Surrogate-model predictions

α-quartz SiO2, nearest-neighbour pair of a single Ba atom replacing Si and a single C atom replacing O by ML-predicted HSE06 (remark: shallow levels aren't counted) -> -1/-2 level, VBM-referenced 5.91 eV
silicon, C_Si substitution next to oxygen substituting for silicon by estimated HSE06 -> binding energy of the -2 complex 1.24 eV
α-Al2O3, nearest-neighbor pair of interstitial Cu and a Sn_Al substitution by estimated HSE06 (remark: shallow levels aren't counted) -> +3/+2 ionization level above the VBM 2.14 eV
polar orthorhombic HfO2, Na interstitial directly beside the Y-on-Hf substitution by estimated HSE06 -> binding energy (positive if they attract) (Y_Hf(0) + Na_i(+1) → Y_Hf–Na_i(+1)) 0.11 eV
3C-SiC, Be atom occupying a Si site paired with Y on the Si site by estimated HSE06 -> complex binding energy for total charge -1 1.05 eV
Hf0.5Zr0.5O2 in hafnia's polar orthorhombic form, with Hf and Zr in alternate (001) planes, silver on the hafnium site paired with a nitrogen atom at an interstitial site by ML-HSE06 (remark: shallow levels aren't counted) -> transition level above valence band (+2/0) 1.38 eV
monoclinic ZrO2 [P21/c], substitutional Be on the Zr sublattice paired with interstitial Li by estimated HSE06 -> binding energy for Be_Zr(0) + Li_i(+1) → Be_Zr–Li_i(+1) 1.19 eV